Crystal & Symmetry & Functional & Shear modulus μ [GPa] \\
\hline
Ag3TeAs3Se2O18 & P-1 & ML-r²SCAN & 19.7 \\